Values estimated by a neural network (not simulated directly).

ML-r²SCAN+rVV10 predicts that amorphous Si69Ti17Al14 oxynitride with 45% N (remark: a learned potential made the glass) has a dens. of 2.98 g/cm^3.
ML-r²SCAN+rVV10 gives melt-quenched amorphous SiLaCaON (23.9 at.% Si, 14 at.% La, 3.3 at.% Ca, 32.4 at.% O and 26.5 at.% N) (remark: a learned potential made the glass) a dens. of 4.35 g/cm^3.
ML-r²SCAN+rVV10 gives melt-quenched amorphous Te-Si-Se (14 at.% Si and 12 at.% Se, balance Te) (remark: a learned potential made the glass) a dens. of 5.03 g/cm^3.
ML-r²SCAN+rVV10 predicts that melt-quenched amorphous tin magnesium germanium oxide (Mg/(Sn+Mg+Ge) = 0.17, Ge/(Sn+Mg+Ge) = 0.09) (remark: a learned potential made the glass) has a dens. of 6.01 g/cm^3.
ML-r²SCAN+rVV10 gives melt-quenched amorphous hafnium aluminum tantalum oxide (Al/(Hf+Al+Ta) = 0.33, Ta/(Hf+Al+Ta) = 0.3) (remark: a learned potential made the glass) a dens. of 7.32 g/cm^3.
ML-r²SCAN+rVV10 gives melt-quenched amorphous Ge-Te-Se (29 at.% Te and 26 at.% Se, balance Ge) (remark: a learned potential made the glass) a dens. of 5.13 g/cm^3.
ML-r²SCAN+rVV10 gives melt-quenched amorphous zirconium lanthanum yttrium oxide (La/(Zr+La+Y) = 0.36, Y/(Zr+La+Y) = 0.13) (remark: a learned potential made the glass) a dens. of 5.73 g/cm^3.
ML-r²SCAN+rVV10 predicts that amorphous Fe68Zr32 oxide (remark: a learned potential made the glass) has a dens. of 5.33 g/cm^3.
ML-r²SCAN+rVV10 gives melt-quenched amorphous LaMgBON (24.3 at.% La, 9.4 at.% Mg, 8.9 at.% B, 54 at.% O and 3.4 at.% N) (remark: a learned potential made the glass) a dens. of 5.31 g/cm^3.
ML-DFT-r2SCAN gives a-Fe-B-Hf (24 at.% B and 6 at.% Hf, balance Fe) (remark: a learned potential made the glass) a dens. of 8.08 g/cm^3.
ML-r²SCAN+rVV10 predicts that melt-quenched amorphous BAlON (35 at.% B, 10.5 at.% Al, 27.3 at.% O and 27.3 at.% N) (remark: a learned potential made the glass) has a dens. of 2.29 g/cm^3.
ML-r²SCAN+rVV10 predicts that amorphous Se81Zn17Cr2 oxide (remark: a learned potential made the glass) has a dens. of 4.26 g/cm^3.
ML-r²SCAN+rVV10 predicts that melt-quenched amorphous hafnium zirconium tantalum aluminum oxide (Zr/(Hf+Zr+Ta+Al) = 0.32, Ta/(Hf+Zr+Ta+Al) = 0.2, Al/(Hf+Zr+Ta+Al) = 0.13) (remark: a learned potential made the glass) has a dens. of 7.26 g/cm^3.
ML-r²SCAN+rVV10 predicts that melt-quenched amorphous tellurium strontium silicon oxide (Te0.82Sr0.14Si0.04O1.86) (remark: a learned potential made the glass) has a dens. of 5.34 g/cm^3.
ML-r²SCAN+rVV10 gives amorphous Ge41Ti24Ta19P16 oxide (remark: a learned potential made the glass) a dens. of 4.28 g/cm^3.
ML-DFT-r2SCAN predicts that amorphous Co73B18Si4C5 (remark: a learned potential made the glass) has a dens. of 8.09 g/cm^3.
ML-r²SCAN+rVV10 predicts that melt-quenched amorphous tantalum titanium silicon oxide (Ti/(Ta+Ti+Si) = 0.36, Si/(Ta+Ti+Si) = 0.26) (remark: a learned potential made the glass) has a dens. of 5.00 g/cm^3.
ML-r²SCAN+rVV10 gives melt-quenched amorphous silicon boron potassium oxide (B/(Si+B+K) = 0.22, K/(Si+B+K) = 0.04) (remark: a learned potential made the glass) a dens. of 2.13 g/cm^3.
ML-r²SCAN+rVV10 predicts that melt-quenched amorphous bismuth titanium magnesium oxide (Ti/(Bi+Ti+Mg) = 0.3, Mg/(Bi+Ti+Mg) = 0.2) (remark: a learned potential made the glass) has a dens. of 6.77 g/cm^3.
ML-r²SCAN+rVV10 gives melt-quenched amorphous S-As-Ge (22 at.% As and 9 at.% Ge, balance S) (remark: a learned potential made the glass) a dens. of 2.76 g/cm^3.
ML-r²SCAN+rVV10 gives amorphous Ta61Si11Te28 (remark: a learned potential made the glass) a dens. of 11.81 g/cm^3.
ML-r²SCAN+rVV10 gives melt-quenched amorphous aluminum lanthanum titanium oxide (Al0.77La0.16Ti0.07O1.535) (remark: a learned potential made the glass) a dens. of 3.89 g/cm^3.
ML-r²SCAN+rVV10 gives melt-quenched amorphous zirconium lanthanum silicon oxide (La/(Zr+La+Si) = 0.16, Si/(Zr+La+Si) = 0.12) (remark: a learned potential made the glass) a dens. of 5.31 g/cm^3.
ML-r²SCAN+rVV10 gives melt-quenched amorphous Se-In-Ge (37 at.% In and 15 at.% Ge, balance Se) (remark: a learned potential made the glass) a dens. of 5.59 g/cm^3.